According to ML-r2SCAN+rVV10 and r2SCAN, the barium silver tin oxide BaAg2SnO4 (I222, #23) has a mean longitudinal polar phonon of 35 meV.

According to ML-r2SCAN, the cesium sodium zinc oxide CsNaZnO2 (C2/c, #15) has a mean longitudinal polar phonon of 36 meV.

At the ML-r2SCAN level, B2TeS2 (I4_1md, #109) shows a mean longitudinal polar phonon of 63 meV.

At the ML-r2SCAN level, the hafnium copper oxide Hf3Cu2O8 (P2_1/c, #14) shows a mean longitudinal polar phonon of 65 meV.

According to ML-r2SCAN, BaCrO(AsO4) (P-1, #2) has a mean longitudinal polar phonon of 52 meV.

At the ML-r2SCAN+rVV10 and r2SCAN level, HfTeS4 (P2/m, #10) shows a mean longitudinal polar phonon of 29 meV.

According to ML-r2SCAN, potassium hexafluoroplumbate(IV) (P-3m1, #164) has a mean longitudinal polar phonon of 30 meV.

According to ML-r2SCAN, SrY7Al2PdSeS14 (Pc, #7) has a mean longitudinal polar phonon of 31 meV.

According to ML-r2SCAN, RbCaMg3Al3P6 (C2/m, #12) has a mean longitudinal polar phonon of 32 meV.

At the ML-r2SCAN level, Ca2AgO2Cl (R-3m, #166) shows a mean longitudinal polar phonon of 46 meV.

At the ML-r2SCAN level, BeNi(CO)4 (P4_2/mcm, #132) shows a mean longitudinal polar phonon of 67 meV.

According to ML-r2SCAN, Sr2CdWO6 (P21/c) has a mean longitudinal polar phonon of 63 meV.

According to ML-r2SCAN, CaGaAsO (P63mc) has a mean longitudinal polar phonon of 43 meV.

According to ML-r2SCAN, the tantalum manganese iron silicide TaMnFeSi (C2, #5) has a mean longitudinal polar phonon of 51 meV.

At the ML-r2SCAN level, ZnB2O3F2 (Cc) shows a mean longitudinal polar phonon of 75 meV.

At the ML-r2SCAN level, the cadmium scandium rhodium oxide CdScRhO4 (Imma, #74) shows a mean longitudinal polar phonon of 55 meV.